# Machine-learning estimates for known or invented materials

Calculations on monolayer WSi2N4 on TiS2 with ML-r²SCAN+rVV10 with HSE06 band edges (remark: this method failed a lab check) yield an n-SBH of 2.38 eV.